Task: estimate the ML-r²SCAN+rVV10 result for a Cs2SbI5(110) slab in #107.
Answer: γ_surf 0.17 J/m²

Task: estimate the ML-r²SCAN+rVV10 result for monolayer ZrSe3 on Ta(111).
Answer: W_ad (unrelaxed) 5.35 J/m²